Task: estimate the ML-HSE result for the (001) surface of NaUSiO5 [C2/c] (from the bulk band edges).
Answer: ionisation energy 6.24 eV

Q: What does ML-HSE give for a (110)-oriented Cu₂HgSiS₄ surface [#121] (from the bulk band edges)?
A: The ionisation energy is 6.16 eV.

Q: What does ML-HSE give for a (101̄)-oriented Al₂Te₅ surface [#12] (from the bulk band edges)?
A: The ionisation energy is 5.20 eV.

Q: What does ML-HSE give for the (110) surface of CaWO4 [P213] (from the bulk band edges)?
A: The ionisation energy is 8.91 eV.

Task: estimate the ML-HSE result for a (710)-oriented CsCu₂Sc₃Se₆ surface [#12] (from the bulk band edges).
Answer: ionisation energy 4.81 eV

Task: estimate the ML-r²SCAN result for a (110)-oriented MgTiSiO₅ surface [#15] (from the bulk band edges).
Answer: ionisation energy 8.21 eV

Task: estimate the ML-r²SCAN result for a (11̄1)-oriented Sr₃Tl₆Se₈S₄ surface [#1] (from the bulk band edges).
Answer: ionisation energy 5.21 eV

Task: estimate the ML-r²SCAN result for the (023) surface of CaSiBSF13 [P-1] (from the bulk band edges).
Answer: ionisation energy 9.25 eV